Predictions of a model fitted to DFT.

[ML-DFT-r2SCAN] silver aluminium diselenide (AgAlSe2) (No. 122), (3 2 1) facet: ionization energy = 5.86 eV
[ML-r2SCAN+rVV10] K2PdN2 (Immm), (013) surface: ionization energy = 2.10 eV